Estimated by a model fitted to DFT

The Cl_C-Sn_Si pair in 3C-SiC was studied in estimated HSE06, where its binding energy (Fermi level at mid-gap) equals -0.02 eV.